These calculated values have been blurred a little, so none is exact

4H-SiC, diffusing Mn interstitials with charge +2, unpaired electrons: 5 by approximate HSE06 → diffusion barrier (within the (0 0 1) plane) 2.44 eV